Learned estimates of DFT results (not calculations):

ZrSeO5 (space group C2/c), neutral O vacancy, O-rich by ML-DFT (r2SCAN) -> energy of formation 1.1 eV
SiSe2 (space group P42/mnm), neutral Si vacancy, Si-rich by ML-DFT (r2SCAN) -> energy of formation 1.9 eV
Mo3KSe3 (space group P63/m), point defect V_{K}^{0}, at the K-rich extreme by ML-r2SCAN+rVV10 -> energy of formation 1.8 eV
C6H16N4O6 (space group P21/c), point defect V_{O}^{0}, at the O-rich extreme by ML-DFT (r2SCAN) -> energy of formation 2.7 eV
Be2OsRe3Zr3 (space group F-43m), point defect V_{Os}^{0}, at the Os-rich extreme by ML-DFT (r2SCAN) -> energy of formation 2.2 eV
Sc2V3N4 (space group C2/m), neutral N vacancy, N-rich by ML-DFT (r2SCAN) -> energy of formation 3.3 eV
GeLiAgSe3 (space group P212121), point defect V_{Se}^{0}, at the Se-rich extreme by ML-DFT (r2SCAN) -> energy of formation 1.4 eV
SrCa3Ge4O12 (space group R-3), neutral Ca vacancy, Ca-rich by ML-DFT (r2SCAN) -> energy of formation 10.3 eV
La2Si4CN6 (space group Pnma), point defect V_{N}^{0}, at the N-rich extreme by ML-DFT (r2SCAN) -> energy of formation 4.3 eV
Al26O40 (space group C2/m), point defect V_{O}^{0}, at the O-rich extreme by ML-r2SCAN+U -> energy of formation 0.7 eV
Ti2CP (space group P63/mmc), point defect V_{Ti}^{0}, at the Ti-rich extreme by ML-DFT (r2SCAN) -> energy of formation 5.2 eV
GaK2Sb2 (space group Pnma), point defect V_{Sb}^{0}, at the Sb-rich extreme by ML-r2SCAN+rVV10 -> energy of formation 1.6 eV
ThAg2F6 (space group Immm), point defect V_{F}^{0}, at the F-rich extreme by ML-DFT (r2SCAN) -> energy of formation 5.0 eV
ZnIn2GeN4 (space group I-42m), neutral N vacancy, N-rich by ML-DFT (r2SCAN) -> energy of formation 1.2 eV
Ti2PdO6 (space group P-31m), point defect V_{O}^{0}, at the O-rich extreme by ML-DFT (r2SCAN) -> energy of formation 1.9 eV
WMoSrO6 (space group C2), point defect V_{O}^{0}, at the O-rich extreme by ML-DFT (r2SCAN) -> energy of formation 4.8 eV
RhSrBaP (space group Amm2), point defect V_{P}^{0}, at the P-rich extreme by ML-r2SCAN+rVV10 -> energy of formation 3.8 eV
In3NiSr3 (space group C2/m), point defect V_{In}^{0}, at the In-rich extreme by ML-DFT (r2SCAN) -> energy of formation 1.3 eV
InZnLa14 (space group P6/mmm), point defect V_{In}^{0}, at the In-rich extreme by ML-DFT (r2SCAN) -> energy of formation 2.4 eV
Ti2O3 (space group C2/c), neutral O vacancy, O-rich by ML-hybrid DFT (HSE06) -> energy of formation 6.0 eV
Ag2ZnGeSe4 (space group Pc), neutral Se vacancy, Se-rich by ML-DFT (r2SCAN) -> energy of formation 1.8 eV
Si9O2C6 (space group P21), point defect V_{C}^{0}, at the C-rich extreme by ML-DFT (r2SCAN) -> energy of formation 3.4 eV
S2H10Al2F10As2 (space group C2/c), point defect V_{As}^{0}, at the As-rich extreme by ML-r2SCAN+rVV10 -> energy of formation 2.5 eV
AlTa3N (space group Pm-3m), point defect V_{N}^{0}, at the N-rich extreme by ML-DFT (r2SCAN) -> energy of formation 1.7 eV
Hf4Nb9Au5N9 (space group Pbcn), neutral Au vacancy, Au-rich by ML-DFT (r2SCAN) -> energy of formation 0.7 eV
NiGeIrO6 (space group P312), neutral O vacancy, O-rich by ML-DFT (r2SCAN) -> energy of formation 2.5 eV
Mg6Ru4O19 (space group I23), point defect V_{O}^{0}, at the O-rich extreme by ML-DFT (r2SCAN) -> energy of formation 0.4 eV
TlIn4Se7 (space group C2/m), neutral Se vacancy, Se-rich by ML-r2SCAN+rVV10 -> energy of formation 0.5 eV
In2Ti3ScN2 (space group P3m1), point defect V_{Sc}^{0}, at the Sc-rich extreme by ML-DFT (r2SCAN) -> energy of formation 3.3 eV
KInThBr6 (space group P-31c), neutral K vacancy, K-rich by ML-r2SCAN+rVV10 -> energy of formation 4.4 eV
Tl3InO6 (space group Ia-3), neutral In vacancy, In-rich by ML-DFT (r2SCAN) -> energy of formation 8.3 eV
AlAs (space group F-43m), point defect V_{As}^{0}, at the As-rich extreme by ML-DFT (r2SCAN) -> energy of formation 4.7 eV